{"compound": "FrSnNbBr6", "space_group": "No. 149", "method": "ML-r2SCAN+U+rVV10 shifted to the HSE06 gap", "theoretical maximum power conversion efficiency of a 0.5 μm thick solar cell from direct absorption [%]": 21}
{"compound": "La6MnSn2S14", "space_group": "No. 148", "method": "ML-r2SCAN shifted to the HSE06 gap", "theoretical maximum power conversion efficiency of a 0.5 μm thick solar cell from direct absorption [%]": 5}
{"compound": "Ba3Np9Tl6FeO39", "space_group": "No. 143", "method": "ML-r2SCAN+U shifted to the HSE06 gap", "theoretical maximum power conversion efficiency of a 0.5 μm thick solar cell from direct absorption [%]": 7}
{"compound": "Tl3BaI5", "space_group": "I4/mcm", "method": "ML-r2SCAN+rVV10 shifted to the HSE06 gap", "theoretical maximum power conversion efficiency of a 0.5 μm thick solar cell from direct absorption [%]": 2}
{"compound": "RbHC4O4Br6", "space_group": "P21/c", "method": "ML-r2SCAN+rVV10 shifted to the HSE06 gap", "theoretical maximum power conversion efficiency of a 0.5 μm thick solar cell from direct absorption [%]": 0}
{"compound": "Si16H19FO", "space_group": "No. 4", "method": "ML-r2SCAN+rVV10 shifted to the HSE06 gap", "theoretical maximum power conversion efficiency of a 0.5 μm thick solar cell from direct absorption [%]": 2}
{"compound": "Ca2VO3(AsO4)", "space_group": "No. 12", "method": "ML-r2SCAN+U shifted to the HSE06 gap", "theoretical maximum power conversion efficiency of a 0.5 μm thick solar cell from direct absorption [%]": 0}
{"compound": "Sr6Zr5O15", "space_group": "No. 155", "method": "ML-r2SCAN shifted to the HSE06 gap", "theoretical maximum power conversion efficiency of a 0.5 μm thick solar cell from direct absorption [%]": 23}